{"compound": "Ir(111)–1L ZrS2 interface", "method": "ML-r2SCAN+rVV10 with HSE06 band edges", "remark": "this method failed a lab check", "electron barrier [eV]": 0.67}